Formula  Space group  Functional  Remark  Predicted energy band gap [eV]
Ir1 Mg2 Pd1  P4/mmm, No. 123  ML-r²SCAN  -  0.00
Y2Tm3BiTe9  P-31m  ML-r²SCAN+U+rVV10  4f levels left out  1.40
O4 Rb1 Sc1 Sn1  Pm, No. 6  ML-r²SCAN  -  3.47
Cu2 Mg1 S2 Se2 Si1  Pmn21, No. 31  ML-r²SCAN  -  1.77
CsB9H14  P21/m  ML-r²SCAN  -  5.79
O4 Se1 Zn1  P2/c, No. 13  ML-r²SCAN+rVV10  -  1.61
Bi1 Mo1 O6 Ru1  Cc, No. 9  ML-r²SCAN+rVV10  -  0.11
BaLa4Si5O17  P21  ML-r²SCAN  -  5.38
SrLaIr6B4  Pmmm  ML-r²SCAN  -  0.00
Ba2 P3 Pd6  P-62m, No. 189  ML-r²SCAN  -  0.00
Fe2 Ru4 Sb3 Y2 Zr1  I4/mmm, No. 139  ML-PBEsol  -  0.00
Hf6Ni2N  C2/m  ML-r²SCAN  -  0.00